Surrogate-model predictions

{"compound": "VRh3(110) grown on ZrSe3(001)", "method": "ML-estimated r2SCAN+rVV10", "remark": "this method failed a lab check: work of separation", "work of separation [J/m²]": 2.22}
{"compound": "YbIn(110) grown on Cu2HgSiTe4(110)", "method": "ML-estimated r2SCAN+rVV10", "remark": "this method failed a lab check: work of separation", "work of separation [J/m²]": 1.76}
{"compound": "P-3m1 ZrTe2(0001) on Pnma BaCu2Se2(101)", "method": "ML-estimated r2SCAN+rVV10", "remark": "this method failed a lab check: work of separation", "work of separation [J/m²]": 0.43}
{"compound": "Pm-3m ZrIr3(100) on I4/mmm Pa(110)", "method": "ML-estimated r2SCAN+rVV10", "work of separation [J/m²]": 6.4}
{"compound": "YGe3(001) grown on SrMg(111)", "method": "ML-estimated r2SCAN+rVV10", "work of separation [J/m²]": 1.74}
{"compound": "CuBr(100) grown on CaF2(110)", "method": "ML-estimated r2SCAN+rVV10", "work of separation [J/m²]": 0.41}
{"compound": "NbPd3(001) grown on Cu3NbSe4(100)", "method": "ML-estimated r2SCAN+rVV10", "remark": "this method failed a lab check: work of separation", "work of separation [J/m²]": 1.94}
{"compound": "trigonal SiO2(10-10) grown on AgBr(100)", "method": "ML-estimated r2SCAN+rVV10", "work of separation [J/m²]": 1.14}
{"compound": "monoclinic BiVO4(110) grown on BaAgSb(10-10)", "method": "ML-estimated r2SCAN+rVV10", "work of separation [J/m²]": 0.9}
{"compound": "Nb3Ge(100) grown on Sc2O3(100)", "method": "ML-estimated r2SCAN+rVV10", "remark": "this method failed a lab check: work of separation", "work of separation [J/m²]": 1.94}
{"compound": "PtSb(10-10) grown on Ni2In3(10-10)", "method": "ML-estimated r2SCAN+rVV10", "work of separation [J/m²]": 1.83}
{"compound": "TaTe4(100) grown on Hf2Si(001)", "method": "ML-estimated r2SCAN+rVV10", "work of separation [J/m²]": 3.02}
{"compound": "K(110) grown on CuS(0001)", "method": "ML-estimated r2SCAN+rVV10", "work of separation [J/m²]": 1.39}
{"compound": "SrPd5(0001) grown on Dy(10-10)", "method": "ML-estimated r2SCAN+rVV10", "work of separation [J/m²]": 4.02}
{"compound": "Pr(0001) grown on Cs2TeBr6(111)", "method": "ML-estimated r2SCAN+rVV10", "remark": "this method failed a lab check: work of separation", "work of separation [J/m²]": 1.62}
{"compound": "ZnO(10-10) grown on Cs2GeF6(111)", "method": "ML-estimated r2SCAN+rVV10", "work of separation [J/m²]": 0.54}